These calculated values have been blurred a little, so none is exact

HfO2 [Pca21], vacancy of Hf next to interstitial H; approximate DFT-HSE06 (remark: v_Hf can rearrange into a lower defect); pairing energy (> 0 is attractive) for (V_Hf-H_i)⁻¹ formed from V_Hf⁻² + H_i⁺¹: 2.17 eV